Estimated by a model fitted to DFT

1. ScB2(10−11) (aluminium diboride type) with a CuZn(110) overlayer: ML-estimated r²SCAN+rVV10 (remark: this method has passed no lab check, and failed one on pairs that react) work of separation (WoS) 2.69 J/m²
2. P6/mmm ScB2(10-11) on Fd-3m TiW(110) [bcc (110)]: ML-estimated r²SCAN+rVV10 work of interfacial separation 4.07 J/m²